Predictions of a model fitted to DFT for known or invented materials

YLaC4 in C2/m by ML-r2SCAN => highest plasma frequency 6.37 eV
Sr₉La₃SiSb₃Ir₄ in P3m1 by ML-r²SCAN+rVV10 => highest plasma frequency 1.75 eV
Ta₄Mn₃Fe in Pmmm by ML-r2SCAN => highest plasma frequency 4.31 eV
ordered CaRu₂Ge₀.₅Si₁.₅ in P-4m2 by ML-r2SCAN => highest plasma frequency 3.82 eV
Mg₄In₅Sn₄ in R3m by ML-r2SCAN => highest plasma frequency 5.40 eV
Hf₆AlSn in Cm by ML-r2SCAN => highest plasma frequency 2.84 eV
Ce₄Mo₄Al₇N₃ in P-1 by ML-r2SCAN => highest plasma frequency 1.73 eV
LaScZn in P4/nmm by ML-r2SCAN => highest plasma frequency 3.08 eV
Hf₂VC₂ in C2/m by ML-r2SCAN => highest plasma frequency 3.26 eV
Ni6ZnSn in P-6m2 by ML-r2SCAN => highest plasma frequency 3.48 eV
Ni₂AuAg₈ in C2/m by ML-r2SCAN => highest plasma frequency 5.92 eV
Tb2Co3Ga9 in P63/mmc by ML-r2SCAN => highest plasma frequency 2.31 eV
La2Al4Ni10Ge in Pmn21 by ML-r2SCAN => highest plasma frequency 2.95 eV
ScZr₂C₂ in C2/c by ML-r2SCAN => highest plasma frequency 3.15 eV
La₁₆Hf₁₅Al₁₃Mo in P-3m1 by ML-r2SCAN => highest plasma frequency 2.14 eV
BaRh₅Ga₃ in Cmcm by ML-r2SCAN => highest plasma frequency 3.13 eV
Mg2Pt9Bi in P4/mmm by ML-r2SCAN => highest plasma frequency 3.91 eV
MgAuZn₃ in P2₁/m by ML-r2SCAN => highest plasma frequency 6.90 eV
LaGaSb₂ in P4/nmm by ML-r²SCAN+rVV10 => highest plasma frequency 5.33 eV
Fe₂Co₃ in C2/m by ML-r2SCAN => highest plasma frequency 7.11 eV
Y₆Ti₅Al₄CN₃ in P4/mmm by ML-r2SCAN => highest plasma frequency 2.12 eV
Sc₅AsSe₄ in I4/m by ML-r²SCAN+rVV10 => highest plasma frequency 5.09 eV
Hf₂RhIrGe₄ in R-3m by ML-r2SCAN => highest plasma frequency 4.01 eV
Sc5RuSi4 in P4/mmm by ML-r2SCAN => highest plasma frequency 3.77 eV